Output of a DFT surrogate for materials that may not exist (not first-principles results)

Calculations on glassy AgTeS (atomic ratio Ag:Te:S = 33:26:41) with ML-r²SCAN+rVV10 (remark: a learned potential made the glass) yield a mass density of 5.8 g/cm3.

Calculations on glassy Ge₂₃.₇K₁₉.₄O₅₇ with ML-r²SCAN+rVV10 (remark: a learned potential made the glass) yield a mass density of 3.5 g/cm3.

Calculations on glassy Hf₂₉.₁Ba₆.₄O₆₄.₅ with ML-r²SCAN+rVV10 (remark: a learned potential made the glass) yield a mass density of 8.5 g/cm3.

With ML-r²SCAN+rVV10, we obtain for glassy Si₂₉.₁Al₄B₂.₉O₅₅.₁N₉ (remark: a learned potential made the glass) a mass density of 2.4 g/cm3.

With ML-r²SCAN+rVV10, we obtain for glassy Nb₁₅.₃Bi₁₀.₄Ti₆.₈O₆₇.₅ (remark: a learned potential made the glass) a mass density of 5.8 g/cm3.

Calculations on amorphous Si67C33 oxynitride with 46% N with ML-r²SCAN+rVV10 (remark: a learned potential made the glass) yield a mass density of 2.8 g/cm3.

With ML-r²SCAN+rVV10, we obtain for amorphous Zn54Ba36Fe10 oxide (remark: a learned potential made the glass) a mass density of 5.5 g/cm3.

Calculations on melt-quenched amorphous CoFeB (atomic ratio Co:Fe:B = 38:34:28) with ML-r²SCAN (remark: a learned potential made the glass) yield a mass density of 7.7 g/cm3.

With ML-r²SCAN+rVV10, we obtain for amorphous B71Al29 oxynitride with 15% N (remark: a learned potential made the glass) a mass density of 2.2 g/cm3.

Calculations on glassy InGeSi (atomic ratio In:Ge:Si = 4:10:86) with ML-r²SCAN+rVV10 (remark: a learned potential made the glass) yield a mass density of 3.9 g/cm3.

With ML-r²SCAN, we obtain for melt-quenched amorphous CoWBP (atomic ratio Co:W:B:P = 73:8:4:15) (remark: a learned potential made the glass) a mass density of 9.5 g/cm3.

With ML-r²SCAN+rVV10, we obtain for amorphous Zr79Ge13Ga8 oxide (remark: a learned potential made the glass) a mass density of 5.3 g/cm3.